Estimates, from a fitted model

Columns: ML-estimated thermal conductivity [W/(m K)]; ML-estimated volume modulus [GPa]; ML-estimated isotropic shear modulus [GPa]; ML-estimated volume per atom V₀ [Å³]; ML-estimated highest phonon frequency [cm⁻¹]
Rb2CdI4 is 0.467, 10.1, 4.80, 45.6, 144
EuLuO3 (Pnma) is 3.96, 153, 73, 13.76, 597
Ni0.75Mg0.25SiN2Y0.02O0.03 is 10.8, 185, 94, 10.74, 1010
BaSb4SnZn3 is 1.18, 46.0, 25.5, 28.2, 198
Rb0.06K2.94YV2O8 (P-3m1) is 2.29, 47.9, 25.6, 16.46, 939
Re2MoO10 is 2.39, 28.3, 17.5, 15.10, 1118
AgAl5S8 is 2.33, 52, 23.7, 20.7, 516
Tl3Sb2I9 is 0.336, 15.0, 7.6, 40.9, 150
RbMgBi is 2.57, 22.8, 14.0, 35.2, 239
CsGd(WO4)2 is 2.52, 88, 34.6, 14.64, 925
NaZrFeNiCl9 is 0.96, 20.4, 9.7, 23.9, 384
Sc0.51Al0.49N is 14.4, 178, 112, 11.04, 742
CuCr0.78Sn1.22S4 is 1.23, 73, 32.5, 19.24, 379
SbF5 (P63/mmc) is 2.40, 13.2, 13.4, 15.18, 752
Mn0.97Fe0.02Mg0.0015Zn0.0035CO3 is 4.54, 112, 46.8, 10.29, 1444
KI0.9O0.1 is 0.92, 13.7, 6.7, 40.4, 189